Estimates for ideal, clean interfaces

Calculations on an orthorhombic Cu₂GeTe₃(121)/hexagonal MoN(11-20) junction with ML-r2SCAN+rVV10 yield a work of separation W_sep of 2.04 J/m2.